Surrogate-model predictions

[surrogate HSE06] 4H-SiC, Mg atom occupying a Si lattice site next to an interstitial Cu atom (Mg_Si–Cu_i): binding energy Eb for Mg_Si[0] + Cu_i[1+] → (Mg_Si–Cu_i)[1+] (isolated defects minus complex) = 0.92 eV
[estimated HSE06] monoclinic HfO2 (space group P21/c), Si on Hf's site next to interstitial Ni: binding energy Eb for Si_Hf[2−] + Ni_i[0] → (Si_Hf–Ni_i)[2−] (isolated defects minus complex) = 1.42 eV